Learned estimates of DFT results for real and hypothetical materials:

When cubic AuBi3 intermetallic (Im-3) is calculated with ML-r2SCAN+rVV10, the Drude plasma frequency is 5.5 eV.
We ran ML-r2SCAN on orthorhombic La2Zn3SiAu15 (Imm2) and found that its Drude plasma frequency is 3.9 eV.
We ran ML-r2SCAN on monoclinic BaTi2Ni4Ga2 intermetallic (C2/m) and found that its Drude plasma frequency is 2.6 eV.
When monoclinic Te4Pt5 (C2/m) is calculated with ML-r2SCAN, the Drude plasma frequency is 3.9 eV.
When Y3Co17Sn4Ge2B6 (I222) is calculated with ML-r2SCAN, the Drude plasma frequency is 1.8 eV.
When monoclinic Ba3PdIn3 intermetallic (C2/m) is calculated with ML-r2SCAN, the Drude plasma frequency is 2.4 eV.
We ran ML-r2SCAN on rhombohedral YGa17Al intermetallic (R3m) and found that its Drude plasma frequency is 5.8 eV.
We ran ML-r2SCAN on Y4MnInCo3 (P-31m) and found that its Drude plasma frequency is 2.3 eV.
We ran ML-r2SCAN on orthorhombic Mg5PdAg2 intermetallic (Pbam) and found that its Drude plasma frequency is 6.7 eV.
When Ca4Mg12Ni2IrRh (C2) is calculated with ML-r2SCAN, the Drude plasma frequency is 3.6 eV.
We ran ML-r2SCAN+rVV10 on tetragonal potassium thorium iridium silicide (KThIr3Si3) (P4/nmm) and found that its Drude plasma frequency is 3.2 eV.
When rhombohedral Ba2NiPd intermetallic (R3m) is calculated with ML-r2SCAN+rVV10, the Drude plasma frequency is 2.0 eV.
We ran ML-r2SCAN on rhombohedral La4Mg6Ga3CuRh9 (R-3m) and found that its Drude plasma frequency is 3.1 eV.
When Ni4AlC2 (Cmcm) is calculated with ML-r2SCAN, the Drude plasma frequency is 3.2 eV.
When trigonal Zr2Ni2PdPt2Au (P3m1) is calculated with ML-r2SCAN, the Drude plasma frequency is 3.5 eV.
We ran ML-r2SCAN on Y5Ni2Rh3 (R-3m) and found that its Drude plasma frequency is 4.2 eV.
We ran ML-r2SCAN on orthorhombic Ca2Ru3N9O (C222) and found that its Drude plasma frequency is 1.7 eV.
When Nd2BiSb (Cmmm) is calculated with ML-r2SCAN+rVV10, the Drude plasma frequency is 2.0 eV.
We ran ML-r2SCAN on orthorhombic Pd5Cu2Au intermetallic (Immm) and found that its Drude plasma frequency is 5.3 eV.
We ran ML-r2SCAN on tetragonal hafnium scandium vanadium silicide (Hf9ScV7Si9) (P4mm) and found that its Drude plasma frequency is 2.4 eV.
When trigonal manganese iridium silicide (Mn2IrSi3) (P312) is calculated with ML-r2SCAN, the Drude plasma frequency is 2.0 eV.
We ran ML-r2SCAN on Pd5PbSi (P4/mmm) and found that its Drude plasma frequency is 3.5 eV.
When tetragonal nickel tin selenide (Ni5SnSe2) (I4/mmm) is calculated with ML-r2SCAN+rVV10, the Drude plasma frequency is 2.8 eV.
We ran ML-r2SCAN on monoclinic Y2Ga3Sn3 intermetallic (Pm) and found that its ħω_p (r²SCAN) is 4.9 eV.